crystal & symmetry & system & functional & ionization potential (IP) [eV] \\
\hline
Zr$_{10}$CaN$_{14}$ & #156 & (11$\bar{2}$0) surface & ML-DFT (r2SCAN) & 4.14 \\
ZnCaGe$_{2}$O$_{6}$ & #15 & (001) surface & ML-DFT (r2SCAN) & 6.68 \\
PbLi$_{2}$SiSe$_{2}$S$_{2}$ & #5 & (001) surface & ML-DFT (r2SCAN) & 5.50 \\
CdPbF$_{6}$ & #148 & (0001) surface & ML-DFT (r2SCAN) & 9.84 \\
PbLi$_{2}$GeO$_{4}$ & #121 & (103) surface & ML-DFT (r2SCAN) & 5.79 \\
Y2Ga4O9 & Pbam & (010) surface & ML-DFT-PBEsol & 6.01 \\
Ga$_{5}$Li$_{6}$N$_{7}$ & #160 & (11$\bar{2}$0) surface & ML-DFT (r2SCAN) & 4.00 \\
Cd$_{3}$SiBr$_{2}$ & #71 & (001) surface & ML-DFT (r2SCAN) & 5.02 \\